Estimates, from a fitted model

# ML-estimated band gap [eV]
RbAsS₂ [C2/c]: 2.36
Ca2BAs1.92P0.08Cl: 1.97
B<sub>5</sub>K<sub>2</sub>NdO<sub>10</sub>: 5.26
GeRbSe<sub>5</sub>Ta: 1.38
Cs<sub>3</sub>Bi<sub>1.1</sub>P<sub>0.9</sub>Cl<sub>9</sub>: 2.83
AgBaScSe<sub>3</sub>: 1.75
Cu<sub>0.1</sub>Ni<sub>2.9</sub>V<sub>2</sub>O<sub>8</sub>: 2.25
EuMg<sub>0.03</sub>Cd<sub>0.97</sub>GeS<sub>4</sub>: 2.51
Ba3Se3ClO8: 4.49
Co7Si3PtO14: 3.09
Nb<sub>2</sub>O<sub>8</sub>Te<sub>3</sub>: 2.53
ZrBr<sub>2.907</sub>Cl<sub>0.323</sub>: 1.07
Mo<sub>3</sub>O<sub>8</sub>RbY: 1.40
RbBaPS4: 3.94
Zn<sub>0.93</sub>Ni<sub>0.07</sub>O: 3.28
AuO<sub>4</sub>V: 1.83
CdSbNO₂: 2.61
K3ZrNd0.8La1.2S11: 2.41
Ag<sub>3</sub>AuS<sub>4</sub>Ti: 1.61
Cs2SnP1.3Y0.7Se9: 1.83
Ge<sub>0.78</sub>Sn<sub>0.22</sub>S: 1.43
Cd<sub>0.03</sub>Na<sub>0.97</sub>ScGe<sub>2</sub>O<sub>6</sub>: 5.25
Na<sub>2.85</sub>Li<sub>0.15</sub>Bi: 0.22
Zn0.03Mn0.97O2.16H0.32: 1.46